Learned estimates of DFT results for real and hypothetical materials (not first-principles results).

crystal; space group; theory; bulk modulus B0 [GPa]
MgSbS2F; P-1; ML-r2SCAN+rVV10; 35.4